# ML estimates for known or invented materials (not simulated directly)

Calculations on In0.5625Ga0.4375As/Cd0.6875Mg0.3125S0.75Te0.25 on GaAs(001) with ML-HSE06 with spin–orbit coupling (remark: this method failed a lab check) yield a ΔE_v (In0.5625Ga0.4375As relative to Cd0.6875Mg0.3125S0.75Te0.25) of 0.86 eV. With ML-HSE06, we obtain for Ag_{S} in AgIrS2 [#194] (remark: further charges may be stable) a transition level ε(0/−) measured from the VBM of 1.08 eV. With ML-r²SCAN, we obtain for Mo3Ba on amorphous SiO2 (remark: a learned potential made the glass) a W_sep (unrelaxed) of 2.09 J/m2. Calculations on Al_{Ti} in TiS2 [#164] with ML-r²SCAN+rVV10 with HSE06 band edges (remark: further charges may be stable) yield a transition level ε(+/0) measured from the VBM of 0.01 eV. With ML-r²SCAN+rVV10, we obtain for B3S3Cl3 [#176] a valence-band hole effective mass of 3.09 m_e. With an ML model of a dielectric-dependent hybrid with spin–orbit coupling, we obtain for the β-Ga1.25Al0.75O3–β-In0.25Al0.75GaO3 heterointerface, strained to β-Ga2O3 (010) (remark: this method failed a lab check) a ΔE_v (β-Al0.75Ga1.25O3 relative to β-Al0.75In0.25GaO3) of 0.00 eV. With ML-r²SCAN+rVV10 with HSE06 band edges, we obtain for Pt(111) in contact with diamond-type C(001) a Φ_Bn of 4.47 eV. With ML-r²SCAN and r²SCAN+rVV10, we obtain for K2AgTaTe4 [#70] a static relative permittivity of 8.7. With ML-HSE06 with spin–orbit coupling, we obtain for the In0.125Al0.3125Ga0.5625As–Ge0.25Si0.75 heterointerface, strained to Si0.6875Ge0.3125 (001) (remark: this method failed a lab check) a ΔE_v (In0.125Al0.3125Ga0.5625As relative to Si0.75Ge0.25) of 0.12 eV. With ML-r²SCAN+rVV10, we obtain for tetragonal K2HgO2(001) deposited on cubic VFeSb(110) (remark: this method failed a lab check) a work of separation per unit area of 0.50 J/m2. Calculations on In2Nb3S6 [R32] with ML-HSE06 yield an estimated energy gap of 0.00 eV. With ML-r²SCAN, we obtain for non-crystalline 74ZrO2–26PbO (mol%) (remark: a learned potential made the glass) a low-frequency dielectric constant of 23.8. With ML-r²SCAN, we obtain for Sr6La2Ga4O15 [#9] (remark: without LO-TO splitting) a highest optical phonon frequency at Γ of 727 cm⁻¹. Calculations on CdBeS2 [Cm] with ML-r²SCAN yield a valence-band hole effective mass of 0.79 m_e. Calculations on BaMnP2Se8 [#147] with ML-r²SCAN+rVV10 yield an estimated energy gap of 0.10 eV. With ML-r²SCAN, we obtain for the (0001) face of Li2PbS2 [#164] an ionization potential (IP) of 4.13 eV. Calculations on Y4RhBaSi4 [#12] with ML-r²SCAN yield an estimated energy gap of 0.00 eV. Calculations on Ta and Rh on each other's sites in RhTaO4 [P3121] (charge: 0) with ML-r²SCAN yield a close anti-site pair energy of 0.76 eV. Calculations on the (01-18) face of Ti2FeIrSb2 [#160] with an ML model of the study of adsorption in HSE06 (starting from r²SCAN's structures) yield a HSE06 adsorption energy of H of -1.05 eV. With ML-HSE06, we obtain for SrTaON2 [#12] (remark: without LO-TO splitting) a highest optical phonon frequency at Γ of 1160 cm⁻¹. With ML-r²SCAN+rVV10, we obtain for hexagonal ZrB2(10-11) deposited on orthorhombic BiF3(100) (remark: this method failed a lab check) a work of separation per unit area of 1.58 J/m2. With ML-r²SCAN+rVV10, we obtain for FrCu2BrCl2 [P21/m] a valence-band hole effective mass of 8.7 m_e. With ML-r²SCAN+rVV10, we obtain for Ba2AgN [Cmcm] a free-carrier plasma frequency of 1.13 eV. With ML-r²SCAN+rVV10, we obtain for non-crystalline Sb12Ge4Te84 (remark: a learned potential made the glass) a density ρ of 5.78 g/cc. Calculations on v_{Sb} in Cs2CuSb [#63] (under the most favorable growth conditions for the defect) with ML-r²SCAN+rVV10 with HSE06 band edges (remark: further charges may be stable) yield a formation energy for E_F in the middle of the band gap of 1.51 eV. With ML-r²SCAN, we obtain for MgZr6Sc4Zn10Ir3 [#71] a free-carrier plasma frequency of 2.24 eV. With ML-r²SCAN, we obtain for the largely disordered PtTi–a-HfO2 interface (remark: a learned potential made the glass; this method failed a lab check) an effective work function of 3.86 eV. Calculations on the Al0.4375In0.5625As–InP heterointerface, strained to GaAs (001) with ML-HSE06 with spin–orbit coupling (remark: this method failed a lab check) yield a ΔE_v (In0.5625Al0.4375As relative to InP) of 0.27 eV. With an ML model of the study of adsorption in HSE06 (starting from r²SCAN's structures), we obtain for the (10-17) face of CuSb2Te4 [#166] an E_ads of OH (HSE06) of 0.85 eV. With ML-r²SCAN+rVV10, we obtain for R-3m RbTmS2(0001) on P4/nmm Bi2OS2(001) (remark: this method failed a lab check) a work of separation per unit area of 0.24 J/m2. Calculations on Zn3Fe2O4Cl2 [#139] with ML-r²SCAN yield an elastic shear modulus of 28.8 GPa. With ML-r²SCAN+rVV10, we obtain for Au(111) in contact with MgF2(100) (remark: this method failed a lab check) an interface separation energy of 0.29 J/m2.